Machine-learning estimates, not calculations

- Mo(110) on top of N-terminated Ti3AlN(111): ML-predicted r²SCAN+rVV10 (remark: this method has passed no lab check, and failed one on pairs that react) work of separation 4.55 J/m²
- P4/mmm BaNb4O6(100) on Pnma SrSnO3(010): ML-predicted r²SCAN+rVV10 (remark: this method failed a lab check: work of separation) work of separation 2.74 J/m²
- P63/mmc Zn(0001) on P-6m2 ZrTe(11-20): ML-predicted r²SCAN+rVV10 work of separation 1.31 J/m²
- orthorhombic BaTiO3(100) with a Ca2PI(10-14) overlayer: ML-predicted r²SCAN+rVV10 work of separation 1.04 J/m²
- BaZnOS(010) with a Ti(10-10) overlayer: ML-predicted r²SCAN+rVV10 (remark: this method failed a lab check: work of separation) work of separation 1.33 J/m²
- Im-3m Mo(110) on Im-3m Na(110): ML-predicted r²SCAN+rVV10 work of separation 1.49 J/m²
- C2/c CaAl4O7(100) on C2/c SrAl4O7(100): ML-predicted r²SCAN+rVV10 work of separation 2.43 J/m²
- MgAl2O4(100) with a BaNb4O6(100) overlayer: ML-predicted r²SCAN+rVV10 (remark: this method failed a lab check: work of separation) work of separation 2.09 J/m²
- YB4(001) with a PdCu3(100) overlayer: ML-predicted r²SCAN+rVV10 work of separation 3.15 J/m²
- Im-3m Nb(110) on P-6m2 MoC(10-11): ML-predicted r²SCAN+rVV10 work of separation 4.75 J/m²
- Pd2B(101) with an YPt3(111) overlayer: ML-predicted r²SCAN+rVV10 work of separation 3.38 J/m²
- Sr(001) on top of β-silicon nitride-type Si3N4(0001): ML-predicted r²SCAN+rVV10 (remark: this method failed its lab check) work of separation 1.78 J/m²
- 4H SiC(10-10) with a Cu2HgSiS4(110) overlayer: ML-predicted r²SCAN+rVV10 work of separation 1.83 J/m²
- YF3(101) with a Th(110) overlayer: ML-predicted r²SCAN+rVV10 (remark: this method failed a lab check: work of separation) work of separation 0.85 J/m²
- Rh(111) on top of CaMoO4(112): ML-predicted r²SCAN+rVV10 (remark: this method failed a lab check: a work of adhesion's change between two substrates) work of separation 0.81 J/m²
- Fm-3m Ar(100) on Pnma Sb2S3(100): ML-predicted r²SCAN+rVV10 work of separation 0.13 J/m²